ML-r²SCAN with hybrid band edges gives a-SiO₁.₇₁P₀.₁₉ on a Si substrate (remark: a learned potential made the glass; this method failed a lab check) an electron barrier of 3.23 eV. ML-r²SCAN with hybrid band edges predicts that a-Al₀.₅Ga₀.₅O₁.₀₉N₀.₂₇ on a SiGe substrate (remark: a learned potential made the glass; this method failed a lab check) has an electron barrier of 0.57 eV. ML-r²SCAN with hybrid band edges gives amorphous La0.8Nd0.2O1.5 on InGaAs2 (remark: a learned potential made the glass; this method failed a lab check; 4f levels left out) an electron barrier of 2.68 eV. ML-r²SCAN with hybrid band edges gives a-La₀.₇Ga₀.₃O₁.₅ on an InGaAs₂ substrate (remark: a learned potential made the glass; this method failed a lab check) an electron barrier of 2.56 eV. ML-r²SCAN with hybrid band edges predicts that a-Ta₀.₇Ca₀.₃O₂.₀₅ on a GaN substrate (remark: a learned potential made the glass; this method failed a lab check) has an electron barrier of 1.67 eV. ML-r²SCAN with hybrid band edges gives a-Au₀.₈Si₀.₂O₁.₆ on a GaN substrate (remark: a learned potential made the glass; this method failed a lab check) an electron barrier of 0.57 eV. ML-r²SCAN with hybrid band edges gives a-Sc₀.₉Lu₀.₁O₁.₅ on a Si substrate (remark: a learned potential made the glass; this method failed a lab check) an electron barrier of 1.59 eV. ML-r²SCAN with hybrid band edges predicts that a-Ti₀.₉Ta₀.₁O₂.₀₅ on a GaN substrate (remark: a learned potential made the glass; this method failed a lab check) has an electron barrier of 0.66 eV.